Predictions of a model fitted to DFT for possibly hypothetical materials (not first-principles results):

Q: What does ML-HSE06 give for non-crystalline As40Sb8Se52 (remark: a learned potential made the glass)?
A: The estimated gap without tail states is 2.05 eV.

Task: estimate the ML-r²SCAN+D3 result for non-crystalline Sb9Te25S66 (remark: a learned potential made the glass).
Answer: formation energy 0.05 eV/atom

Task: estimate the ML-r2SCAN result for the (20-1) surface of Ca2Ni2GeP in C2/m.
Answer: work function 2.37 eV

Q: What does ML-r²SCAN+rVV10 give for the (114) NaLiBaGeS4 surface in I-4 (from the bulk band edges)?
A: The ionization energy is 5.96 eV.

Task: estimate the ML-r2SCAN result for non-crystalline 68HfO2·28.9SrO·3.1Bi2O3 (remark: a learned potential made the glass).
Answer: static dielectric constant 17.2

Q: What does ML-r2SCAN give for CaPt3Ag2 in P6/mmm?
A: The energy of formation is -0.43 eV/atom.

Task: estimate the ML-HSE06 result for Br on Se's site in BaB2Se4 in Cccm (remark: further charges may be stable).
Answer: transition level above valence band (+1/0) 2.14 eV

Task: estimate the ML-HSE06 on a learned potential's paths result for Ta diffusing interstitially in Ta12GaB3N24 in P212121 (ion charge: 3, path: the easiest).
Answer: migration barrier 2.22 eV